Machine-learning estimates, not calculations

## P2/c MgWO4(010) on P42/mnm SnO2(100)
estimated r²SCAN+rVV10 results
work of separation: 0.6 J/m²

## AuBr(001) (P42/ncm)/TiO2(100) (P42/mnm) stack
estimated r²SCAN+rVV10 results
work of separation: 0.2 J/m²

## TiC(100) (Fm-3m)/YZn(100) (Pm-3m) stack
estimated r²SCAN+rVV10 results
work of separation: 2.8 J/m²

## W2B(211) (I4/mcm)/NiS(11-20) (R3m) stack
estimated r²SCAN+rVV10 results
work of separation: 3.3 J/m²

## Ba4As2O(001) (I4/mmm)/InPO4(011) (Cmcm) stack
estimated r²SCAN+rVV10 results
work of separation: 1.4 J/m²

## TaAs(101) (I41md)/CoPt(101) (P4/mmm) stack
estimated r²SCAN+rVV10 results
work of separation: 3.2 J/m²

## ZnS(111)B (F-43m)/BaZnOS(001) (Cmcm) stack
estimated r²SCAN+rVV10 results
work of separation: 0.6 J/m²

## RhTe(10-10) (P63/mmc)/FePt(001) (P4/mmm) stack
estimated r²SCAN+rVV10 results
work of separation: 3.1 J/m²

## FeP2(010) (Pnnm)/AlInN2(010) (Pmc21) [wurtzite (10-10)] stack
estimated r²SCAN+rVV10 results
work of separation: 1.9 J/m²

## NbC(100) (Fm-3m)/HoRh(100) (Pm-3m) stack
estimated r²SCAN+rVV10 results
work of separation: 3.2 J/m²

## Ni3P(110) (I-4)/YNi2(110) (Fd-3m) stack
estimated r²SCAN+rVV10 results
work of separation: 3.5 J/m²

## Pm-3m NbO(110) on Fd-3m Fe3O4(110)
estimated r²SCAN+rVV10 results
work of separation: 4.2 J/m²